Estimates for ideal, clean interfaces

ML-estimated r²SCAN+rVV10 run on face-centered cubic Pd(100)/tetragonal Mo2N(001) stack finished: interfacial work of separation = 3.8 J m-2
ML-estimated r²SCAN+rVV10 run on monoclinic Pt5Se4(001)/tetragonal Mn2Au(001) stack finished: interfacial work of separation = 2.3 J m-2